monolayer MoSe$_2$ supported on NbSe$_2$ by ML-r2SCAN+rVV10 -> unrelaxed work of adhesion 0.32 J/m2
amorphous Ge60Se18S22 by ML-r2SCAN+rVV10 (remark: a learned potential made the glass) -> density 4.41 g/cm3
C$_{14}$H$_{12}$N$_2$S$_4$ (space group P2$_1$/c, monoclinic), O$_\text{H}$ by an ML model of the study of a defect (r2SCAN+rVV10, against HSE06's band edges) (remark: further charges may be stable) -> E$_{form}$ (mid-gap Fermi level, growth conditions favoring the defect) 1.48 eV
Mo (space group Im-3m), dilute Ag solute by ML-r2SCAN -> E$_{sol}$ relative to the pure solute element 1.98 eV
Te3As2P (space group C2/c), (101) surface by ML-r2SCAN+rVV10 -> γ$_{surf}$ 0.25 J/m2
RbZnNpS3 (space group Cmcm), (130) surface by ML-r2SCAN -> γ$_{surf}$ 0.40 J/m2
magnesium molybdate (space group P2/c, monoclinic), Ta$_\text{Mg}$ by ML-r2SCAN with HSE06 band edges (remark: further charges may be stable) -> donor level (+/0) above E$_v$ 3.36 eV
Ti$_2$TaC$_2$As$_2$(0001) surface (space group R-3m, rhombohedral) by ML-r2SCAN -> vacuum work function 5.60 eV